Estimates, from a fitted model

Columns: ML-estimated band gap [electron-volts]; ML-estimated thermal conductivity [W/m·K]; ML-estimated melting temperature T_m [K]; ML-estimated bulk modulus K [GPa]
EuHo1.92Yb0.08O4 | 2.85, 2.6, 2300, 131
RbNdSiS4 | 3.58, 1.0, 1300, 26.5
Ga6Ag2SnTe4Se8 | 1.48, 0.8, 1100, 37.4
AgIn0.9Sn0.1O2 | 2.99, 3.5, 1500, 128
BaLa2Ni0.7Mg0.3O5 | 2.89, 1.9, 2100, 113
Ag0.6K7.4ZrMo6O24 | 3.09, 1.3, 1100, 35.0
Cu2HfSe4 | 0.70, 1.1, 1200, 45.9
H0.15Ti0.85NiW0.028O3 | 2.55, 3.8, 1800, 189
ZnSc2O4 | 5.06, 9, 2300, 173
Tl2Hg3Te3.4S0.6 | 0.83, 0.27, 770, 25.5
Ga1.3Cu0.7S2.65 | 1.64, 3.1, 1200, 63
Rb2EuGeS4 | 2.39, 1.1, 1300, 26.3
Cd12Ti17(Al4O29)2 (space group P-4) | 3.48, 2.2, 1600, 166
Ga9H8Se (space group P21/c) | 2.87, 3.1, 520, 28.0
Rb2W3Se3O16 | 3.63, 1.6, 1000, 41.2
B0.9Fe0.1N | 3.56, 24, 1700, 155